Surrogate-model predictions for real and hypothetical materials (not first-principles results):

Compound & Functional & Result \\
\hline
P42/nmc ZrO2(101) on P63/mmc MoPt2(0001) & ML-r²SCAN+rVV10 with HSE06 band edges & barrier height for holes going from ZrO2 to MoPt2 -2.46 eV \\
film of MgTe2(100) [Pa-3] on TeO3(01-12) [R-3c] & ML-r²SCAN+rVV10 with HSE06 band edges & barrier height for holes going from MgTe2 to TeO3 2.73 eV \\
film of PbI2(0001) [P6_3mc] [4H polytype] on HfSe3(001) [P2_1/m] & ML-r²SCAN+rVV10 with HSE06 band edges & barrier height for holes going from PbI2 to HfSe3 -0.83 eV \\
film of CuBSe2(101) [I-42d] on GaAs(110) [F-43m] & ML-r²SCAN+rVV10 with HSE06 band edges & barrier height for holes going from CuBSe2 to GaAs -0.04 eV \\